(201)-oriented Sc$_{3}$Ta$_{14}$Ti$_{6}$Zn$_{6}$Cu$_{9}$ surface (Cmmm, #65) | ML-r²SCAN | vacuum work function: 4.2 eV
AgAlBi (P4/nmm, #129) | ML-r²SCAN | plasma energy: 6.4 eV
monolayer ZrS3 on RuAl(110) | ML-r2SCAN+rVV10 with HSE06 band edges (remark: this method failed a lab check) | n-type Schottky barrier height: 0.2 eV
MgB2 on ZnO(10-10) | ML-r2SCAN with HSE06 band edges (remark: this method failed a lab check) | n-type Schottky barrier height: -0.1 eV
Cu$_{2}$ZnSnSeS$_{3}$ (P1, #1), Al substituting for Sn (Al$_{Sn}$), in the growth environment that most promotes this defect | ML-r2SCAN with HSE06 band edges (remark: further charges may be stable) | defect formation enthalpy with the Fermi energy at midgap: 0.4 eV
(110)-oriented Ca$_{2}$ScNbC$_{2}$O$_{10}$ surface (P$\bar{1}$, #2) | ML-r²SCAN | surface energy γ: 0.7 J/m2
Na$_{2}$TeO$_{3}$ (P2$_{1}$/c, #14) | ML-r²SCAN | static dielectric constant: 8
(3$\bar{2}$$\bar{1}$2)-oriented MnCuO$_{3}$ surface (R$\bar{3}$, #148), from the bulk band edges | ML-r2SCAN+U | ionization energy: 6.5 eV
amorphous Ga76Si24 oxide | ML-r2SCAN+rVV10 (remark: a learned potential made the glass) | gravimetric density: 4.3 g cm⁻³
amorphous Nb93Ga7 oxide | ML-r2SCAN with HSE06's shift (remark: a learned potential made the glass; this method failed a lab check) | estimated Tauc band gap: 4.2 eV
TbZn$_{3}$Ga$_{7}$CoNi$_{15}$ (Cmcm, #63) | ML-r²SCAN (remark: 4f levels left out) | estimated energy band gap: 0.0 eV
Ba4Lu6O13 (Iba2) | ML-r²SCAN | electron effective mass: 0.6 mₑ